Estimated by a model fitted to DFT

the Bi2Ir2O7(110) (Fd-3m)/RbAu(110) (Pm-3m) interface was studied in estimated r²SCAN+rVV10 (remark: this method failed a lab check: work of separation), where its ideal work of separation (W_sep) equals 1.2 J/m^2.

the NdPt2(111) (Fd-3m)/LiF(100) (Fm-3m) interface was studied in estimated r²SCAN+rVV10 (remark: this method failed a lab check: work of separation), where its ideal work of separation (W_sep) equals 0.6 J/m^2.

the AlB2(0001) (P6/mmm)/ZrTe(11-20) (P-6m2) interface was studied in estimated r²SCAN+rVV10, where its ideal work of separation (W_sep) equals 2.1 J/m^2.

the LiAlSi(100) (F-43m)/Ba3TiS5(001) (I4/mcm) interface was studied in estimated r²SCAN+rVV10, where its ideal work of separation (W_sep) equals 1.3 J/m^2.

Pm-3m LaPd3(110) on Pm-3m PdCu3(110) was studied in estimated r²SCAN+rVV10, where its ideal work of separation (W_sep) equals 3.1 J/m^2.

the Ni2In3(10-10) (P-3m1)/Ta2Te3(20-1) (C2/m) interface was studied in estimated r²SCAN+rVV10, where its ideal work of separation (W_sep) equals 1 J/m^2.

Within estimated r²SCAN+rVV10, the Pd(001)/YB2(10−11) interface (remark: this method has passed no lab check, and failed one on pairs that react) is found to have a separation work of 3.8 J/m^2.

the Tm(10-10) (P6_3/mmc)/BaTiO3(110) (P4mm) interface was studied in estimated r²SCAN+rVV10 (remark: this method failed a lab check: work of separation), where its ideal work of separation (W_sep) equals 2.7 J/m^2.

the Ni3Se2(10-11) (R32)/PdCoO2(0001) (R-3m) interface was studied in estimated r²SCAN+rVV10, where its ideal work of separation (W_sep) equals 3 J/m^2.

Within estimated r²SCAN+rVV10, the MnPt(110) (P4/mmm)/Na2O(110) (Fm-3m) interface (remark: this method failed a lab check: work of separation) is found to have an ideal work of separation (W_sep) of 1.9 J/m^2.

the LuPd(110) (Pm-3m)/ZrIr3(111) (Pm-3m) interface was studied in estimated r²SCAN+rVV10, where its ideal work of separation (W_sep) equals 3.9 J/m^2.

the Tc(10-10) (P6_3/mmc)/LaTe(100) (Fm-3m) interface was studied in estimated r²SCAN+rVV10, where its ideal work of separation (W_sep) equals 2.5 J/m^2.